Surrogate-model predictions

ML-estimated DFT-HSE06 predicts that the Zr(Hf)-Fe(i) associate in ferroelectric orthorhombic hafnium dioxide (remark: shallow levels aren't counted) has a transition level above valence band (0/-1) of 5.33 eV.
ML-estimated DFT-HSE06 predicts that the P(O)-Zr(Al) associate in α-aluminium oxide [R-3c, no. 167] (remark: shallow levels aren't counted) has a transition level above valence band (+4/+3) of 1.5 eV.
surrogate DFT-HSE06 predicts that the Cl(N)-Nb(Ga) associate in wurtzite gallium(III) nitride [P63mc, no. 186] (remark: shallow levels aren't counted) has a transition level above valence band (+2/0) of 3 eV.
ML-estimated DFT-HSE06 gives the Nb(B)-W(B) associate in zincblende boron nitride (remark: shallow levels aren't counted) a transition level above valence band (0/-1) of 4.72 eV.